These calculated values have been blurred a little, so none is exact

{"compound": "cubic Y2O3", "space_group": "Ia-3", "system": "Hf on Y's site next to N on O's site", "method": "approximate HSE", "(0/-) defect level below the bottom of the conduction band [eV]": 0.12}
{"compound": "m-HfO2", "system": "Hf-site In paired with Hf-site Ti", "method": "approximate HSE", "(-/2-) defect level above the top of the valence band [eV]": 4.5}
{"compound": "HfZrO4", "space_group": "Pc", "system": "Hf-site Ga paired with Hf-site W, an ordered alloy", "method": "approximate HSE", "remark": "a level of Ga_Hf–W_Hf may be missing", "(2+/+) defect level below the bottom of the conduction band [eV]": 5.01}
{"compound": "Si", "system": "interstitial vanadium atom", "method": "approximate HSE", "(+/0) defect level above the top of the valence band [eV]": 1.08}
{"compound": "4H-SiC", "system": "diffusion of Si-site Ga via Si vacancies, -2 charge state, unpaired electrons: 3", "method": "approximate HSE", "remark": "The lowest form has the vacancy as far from the guest as the definition allows, so they may repel, and be kept together only by the definition; At the lowest form or the saddle a carrier is only weakly bound, and spreads over much of the supercell; If the spin changes on the way, to 1 unpaired electrons, the barrier in r2SCAN could be as low as 3.64 eV; If the spin changes on the way, to 1 unpaired electrons, the barrier in HSE06 could be as low as 3.52 eV", "migration barrier within the (0 0 1) plane [eV]": 3.76}
{"compound": "Pt", "space_group": "Fm-3m", "system": "O migration by the interstitial mechanism, fcc", "method": "approximate r²SCAN", "migration barrier in all three dimensions [eV]": 1.72}
{"compound": "AlAs", "system": "diffusion of interstitial W, neutral", "method": "approximate HSE", "remark": "At the highest saddle the closed shell isn't the lowest electronic state; If the spin changes on the way, to 2 unpaired electrons, the barrier in r2SCAN could be as low as 2.65 eV", "migration barrier in all three dimensions [eV]": 2.49}
{"compound": "zinc-blende InP", "space_group": "F-43m", "system": "Sn on In's site next to a vacancy of In", "method": "approximate HSE", "remark": "Sn_In–v_In(+1) can rearrange into a lower defect; Sn_In–v_In can rearrange into a lower defect; v_In(0) can rearrange into a lower defect; the host may rearrange around v_In(0); v_In can rearrange into a lower defect", "E_bind (positive if bound) for Sn_In• + V_In× ⇌ (Sn_In-V_In)• [eV]": 0.14}
{"compound": "zinc-blende CdTe", "space_group": "F-43m", "system": "As on Te's site next to In on Cd's site", "method": "approximate HSE", "E_bind (positive if bound) for neutral defects [eV]": 1.85}
{"compound": "wurtzite GaN", "space_group": "P63mc", "system": "Si on Ga's site next to Sn on Ga's site", "method": "approximate HSE", "E_bind (positive if bound) for E_F at midgap [eV]": -0.43}
{"compound": "A-type La2O3", "system": "La-site Y", "method": "approximate HSE", "remark": "a level of Y_La(-1) may be missing", "(0/-) defect level below the bottom of the conduction band [eV]": 0.34}
{"compound": "h-BN", "space_group": "P63/mmc", "system": "N on B's site next to a vacancy of B", "method": "approximate HSE", "remark": "v_B can rearrange into a lower defect", "E_bind (positive if bound) for N_B• + V_B× ⇌ (N_B-V_B)• [eV]": 3.08}
{"compound": "corundum (Al2O3)", "system": "O-site F paired with an interstitial H atom", "method": "approximate HSE", "remark": "a lower state of F_O–H_i(+3) may be missing", "(3+/2+) defect level below the bottom of the conduction band [eV]": 7.94}
{"compound": "tetragonal SrTiO3", "system": "diffusion of interstitial Ru, +4 charge state, unpaired electrons: 2", "method": "approximate r²SCAN", "remark": "The search reached its limit of time before it had tried every likely hop, so a lower path is likelier than usual; The test that the top is a first-order saddle didn't settle", "migration barrier in all three dimensions [eV]": 0.67}
{"compound": "Au", "system": "diffusion of Au-site Mo via Au vacancies", "method": "approximate r²SCAN", "migration barrier in all three dimensions [eV]": 0.79}
{"compound": "MgO", "system": "Mg-site Ti paired with a vacancy on the O sublattice", "method": "approximate HSE", "(3+/2+) defect level above the top of the valence band [eV]": 2.17}
{"compound": "zinc-blende GaAs", "space_group": "F-43m", "system": "Cu on Ga's site next to Mg on Ga's site", "method": "approximate HSE", "(2-/3-) defect level above the top of the valence band [eV]": 1.13}
{"compound": "Y3Al5O12", "space_group": "Ia-3d", "system": "Si migration by the interstitial mechanism, garnet, charge +2", "method": "approximate HSE", "remark": "1 of the search's elastic bands or relaxations gave no result, which could hide a lower path; In r2SCAN a form with the displaced host atom further from the guest, or the host further rearranged, lies up to 0.4 eV below the lowest compact form", "migration barrier in all three dimensions [eV]": 1.09}
{"compound": "GaP", "system": "P-site Te paired with P-site Te", "method": "approximate HSE", "remark": "the host may rearrange around Te_P–Te_P(0)", "(2+/0) defect level above the top of the valence band [eV]": 2.14}
{"compound": "quartz (SiO2)", "space_group": "P3_221", "system": "Si-site P paired with an interstitial H atom", "method": "approximate HSE", "E_bind (positive if bound) for neutral defects [eV]": 3.83}
{"compound": "β-Ga2O3", "space_group": "C2/m", "system": "In on Ga's site next to Mg on Ga's site", "method": "approximate HSE", "E_bind (positive if bound) for E_F at the CBM [eV]": 0.13}
{"compound": "molybdenite (MoS2)", "space_group": "P6_3/mmc", "system": "Mo-site Ta paired with a vacancy on the Mo sublattice", "method": "approximate HSE", "remark": "Ta_Mo–v_Mo(-3) may not be converged", "(2-/3-) defect level above the top of the valence band [eV]": 0.97}
{"compound": "AlN", "system": "vacancy on the Al sublattice paired with an interstitial H atom", "method": "approximate HSE", "(+/0) defect level above the top of the valence band [eV]": 1}
{"compound": "GaSb", "system": "Ga-on-Sb antisite paired with Sb-site Si", "method": "approximate HSE", "remark": "Ga_Sb(-1) may not be converged", "E_bind (positive if bound) for Ga_Sb′ + Si_Sb′ ⇌ (Ga_Sb-Si_Sb)′′ [eV]": -0.06}